# Values estimated by a neural network for real and hypothetical materials (not simulated directly)

V2Cr3O14 in P21/m | ML-r²SCAN | modulus of rigidity (G): 18.5 GPa
PdTi₂Te₄ in Fd3̄m | ML-r²SCAN | modulus of rigidity (G): 19.6 GPa
Rb₄HgF₇ in C2/m | ML-r2SCAN+rVV10 | modulus of rigidity (G): 11.6 GPa
CuZrTe2 in P21/m | ML-r2SCAN+rVV10 | modulus of rigidity (G): 34.8 GPa
La3DyB4Pt9Rh in Pbam | ML-r²SCAN | modulus of rigidity (G): 60 GPa
SrAg₂RuF₈ in P2/m | ML-r²SCAN | modulus of rigidity (G): 16.4 GPa
Ca₃Ta₂O₈ in Cmce | ML-r2SCAN+rVV10 | modulus of rigidity (G): 34.3 GPa
TiAl₂Zn₃Mo₂ in P4̄m2 | ML-r²SCAN | modulus of rigidity (G): 88 GPa
Se5H6O6U in P21/c | ML-r2SCAN+rVV10 | modulus of rigidity (G): 9.7 GPa
Li₄PdAg₂In in R3̄m | ML-r²SCAN | modulus of rigidity (G): 18.7 GPa
Cs₃ReO₄ in I4̄2m | ML-r²SCAN | modulus of rigidity (G): 8.6 GPa
MgAl₂Te₄ in I4̄ | ML-r2SCAN+D4 | modulus of rigidity (G): 17.0 GPa
MgF2 in Fm-3m | ML-r²SCAN | modulus of rigidity (G): 55 GPa
PrCu₆Mg₄ in P3̄m1 | ML-r²SCAN | modulus of rigidity (G): 28.3 GPa
NiIr₂Pt in Pm3̄m | ML-r²SCAN | modulus of rigidity (G): 150 GPa
Dy₂Mg₂TiZn₆Ru in F4̄3m | ML-r²SCAN | modulus of rigidity (G): 51 GPa
MnPtTeO₆ in P2₁2₁2 | ML-r2SCAN+U+rVV10 | modulus of rigidity (G): 66 GPa
Sc₄Sb₃Se in P2/c | ML-r²SCAN | modulus of rigidity (G): 45.1 GPa
NiRuIr₂ in P4/mmm | ML-r²SCAN | modulus of rigidity (G): 182 GPa
Y₅TiN₄ in C2/m | ML-r²SCAN | modulus of rigidity (G): 76 GPa
Al₂GeO₅ in P1̄ | ML-r²SCAN | modulus of rigidity (G): 116 GPa
Ag6TeO6 in P21/c | ML-r²SCAN | modulus of rigidity (G): 14.4 GPa
SrCaMg₄Pd₂Ru₂ in F4̄3m | ML-r²SCAN | modulus of rigidity (G): 32.1 GPa
GeNb2W2S8 in Cmce | ML-r2SCAN+rVV10 | modulus of rigidity (G): 46.6 GPa